intermetallic W2NbSn(0 0 1) surface [P4/nmm, No. 129]
functional: ML-DFT-r2SCAN
surface energy: 0.25 J/m²

KBaAlRuO6(1 1 1) surface [Pmmm, No. 47]
functional: ML-DFT-r2SCAN
surface energy: 0.66 J/m²

intermetallic MgCu5(11-20) surface [R32, No. 155]
functional: ML-DFT-r2SCAN
surface energy: 1.45 J/m²

Mg16HfSn7Ge8P32 [I-4], (100) surface
functional: ML-DFT-r2SCAN
surface energy: 0.91 J/m²

Li2TcCl6 [Ibam], (010) surface
functional: ML-DFT-r2SCAN
surface energy: 0.11 J/m²

lanthanum telluride La5Te7 [C2/m, No. 12], (1 0 -1) surface
functional: ML-r2SCAN+rVV10
surface energy: 0.52 J/m²

intermetallic FeCo(1 0 3) surface [P4/nmm, No. 129]
functional: ML-DFT-r2SCAN
surface energy: 2.71 J/m²

intermetallic K2IrSn(1 1 1) surface [P2_1/m, No. 11]
functional: ML-DFT-r2SCAN
surface energy: 0.28 J/m²

yttrium copper hafnium sulfide YCuHfS4 [Imma, No. 74], (1 0 0) surface
functional: ML-r2SCAN+rVV10
surface energy: 0.73 J/m²

cesium cobalt fluoride Cs3CoF5 [I4/mcm, No. 140], (1 0 0) surface
functional: ML-DFT-r2SCAN
surface energy: 0.24 J/m²

lanthanum neodymium gallium oxide LaNd3Ga4O12 [Pm, No. 6], (1 0 -1) surface
functional: ML-DFT-r2SCAN
surface energy: 1.43 J/m²

Cs4Sn3SiB4O16(1 1 2) surface [I-42m, No. 121]
functional: ML-DFT-r2SCAN
surface energy: 0.73 J/m²